Surrogate-model predictions

zinc-blende SiGe, 1NN complex of N substituting for Ge with Be on the Ge sublattice, an ordered alloy by ML-HSE06 => binding energy evaluated at the valence band's top 0.73 eV
polar orthorhombic HfO2, substitutional Nb on the Hf site directly beside substitutional Zr on the Hf site by ML-predicted HSE06 (remark: shallow levels aren't counted) => thermodynamic charge transition level (-1/-2) from the valence band 5.63 eV
zinc-blende InP [F-43m], nearest-neighbour configuration of the Sc-on-In substitution and the F_P substitutional defect by estimated HSE06 => binding energy (positive if they attract) (F_P(+1) + Sc_In(0) → F_P–Sc_In(+1)) 0.43 eV
silicon, Ta in interstitial configuration in the +2 charge state by surrogate HSE06 => migration barrier 2.35 eV
SnO [P4/nmm], Br interstitial in the +1 charge state, tetragonal by ML-r2SCAN => migration enthalpy 0.77 eV
Ge [Fd-3m], interstitial Mn [0], diamond-cubic by surrogate r2SCAN => energy barrier for diffusion (excluding formation) 0.33 eV
low quartz (SiO2), chromium interstitial beside a silicon vacancy by ML-predicted HSE06 (remark: shallow levels aren't counted) => ε(-3/-4) measured down from the conduction band edge 0.19 eV
bixbyite Y2O3, Cu_Y-Mo_Y pair by ML-HSE06 => stabilization energy of the pair in Cu_Y(-1) + Mo_Y(+3) → Cu_Y–Mo_Y(+2) 1.39 eV
BeO, vacancy-mediated W_Be (V_Be partner) with charge -2, wurtzite by ML-estimated r2SCAN => kinetic barrier to long-range diffusion 2.61 eV
corundum (Al2O3), one Li atom in place of a host Al atom and Zn on the Al sublattice side by side by ML-estimated HSE06 (remark: shallow levels aren't counted) => location of ε(-2/-3) above the valence band edge 2.34 eV
bulk hexagonal BN, W_B substitution next to a chromium interstitial by surrogate HSE06 => complex binding energy for total charge +5 -2.77 eV
InGaZnO4 [P2/m], complex of a Be atom occupying a Zn site and Y replacing an In atom, an ordered alloy by surrogate HSE06 => binding energy, neutral complex from neutral partners 0.09 eV